Sr4OsRuF16 (space group P1) was studied in ML-DFT (r2SCAN), where its largest sphere-integrated spin magnetisation equals 1.17 μ_B.
Fe$_2$Pd$_3$Rh$_4$ (space group C2/m, monoclinic) was studied in ML-DFT (r2SCAN), where its largest sphere-integrated spin magnetisation equals 3.43 μ_B.
Within ML-r²SCAN+U, CoCuO$_6$Te (space group Pc, monoclinic) is found to have a largest sphere-integrated spin magnetisation of 1.19 μ_B.
MgZrSc2Cu9S12 (space group Amm2) was studied in ML-DFT (r2SCAN), where its largest sphere-integrated spin magnetisation equals 0.25 μ_B.
Within ML-DFT (r2SCAN), Al6CoRuPt4 (space group P4/mmm) is found to have a largest sphere-integrated spin magnetisation of 1.19 μ_B.
Within ML-r²SCAN+U, Co$_2$F$_6$Na (space group P312, trigonal) is found to have a largest sphere-integrated spin magnetisation of 2.97 μ_B.
AgCeTa (space group P$\bar{1}$, triclinic) was studied in ML-DFT (r2SCAN), where its largest sphere-integrated spin magnetisation equals 0.77 μ_B.
Within ML-DFT (r2SCAN), As$_3$Mn$_5$Ti (space group P6$_3$/mcm, hexagonal) is found to have a largest sphere-integrated spin magnetisation of 3.57 μ_B.
ScMgFeRu (space group P4mm) was studied in ML-DFT (r2SCAN), where its largest sphere-integrated spin magnetisation equals 2.84 μ_B.
Co3(As2O7)2 (space group P21/c) was studied in ML-r²SCAN+U, where its largest sphere-integrated spin magnetisation equals 2.79 μ_B.
CaCu$_9$Li$_6$O$_{13}$ (space group Pmm2, orthorhombic) was studied in ML-r²SCAN+U, where its largest sphere-integrated spin magnetisation equals 0.64 μ_B.
IrB (space group Pnma) was studied in ML-DFT (r2SCAN), where its largest sphere-integrated spin magnetisation equals 0.22 μ_B.
MoIr (space group P31m) was studied in ML-DFT (r2SCAN), where its largest sphere-integrated spin magnetisation equals 0.39 μ_B.
CaCl$_6$Fe$_4$ (space group I$\bar{4}$2m, tetragonal) was studied in ML-DFT (r2SCAN), where its largest sphere-integrated spin magnetisation equals 3.29 μ_B.
Ge$_3$O$_8$Ru (space group Immm, orthorhombic) was studied in ML-DFT (r2SCAN), where its largest sphere-integrated spin magnetisation equals 1.00 μ_B.
Ga8Co6Cu9Pd4 (space group C2/m) was studied in ML-DFT (r2SCAN), where its largest sphere-integrated spin magnetisation equals 1.69 μ_B.
Within ML-r²SCAN+U, CoH$_2$O$_8$S$_2$ (space group P2$_1$/c, monoclinic) is found to have a largest sphere-integrated spin magnetisation of 2.65 μ_B.
Within ML-r²SCAN+U, CaCu$_3$O$_4$ (space group Pmm2, orthorhombic) is found to have a largest sphere-integrated spin magnetisation of 0.61 μ_B.
Within ML-DFT (r2SCAN), Mn3Zn9Co2C4N14 (space group P21212) is found to have a largest sphere-integrated spin magnetisation of 3.64 μ_B.
Au$_{14}$GaMn (space group P4/mmm, tetragonal) was studied in ML-DFT (r2SCAN), where its largest sphere-integrated spin magnetisation equals 4.36 μ_B.
Within ML-DFT (r2SCAN), YMnGe3 (space group I4mm) is found to have a largest sphere-integrated spin magnetisation of 2.51 μ_B.
Within ML-DFT (r2SCAN), B$_{12}$Ca$_3$Fe$_4$LaN$_4$ (space group P1, triclinic) is found to have a largest sphere-integrated spin magnetisation of 1.90 μ_B.
ScMnMo (space group Imma) was studied in ML-DFT (r2SCAN), where its largest sphere-integrated spin magnetisation equals 2.99 μ_B.
Within ML-DFT (r2SCAN), Y3V2FeRh2Au (space group Pmmm) is found to have a largest sphere-integrated spin magnetisation of 2.45 μ_B.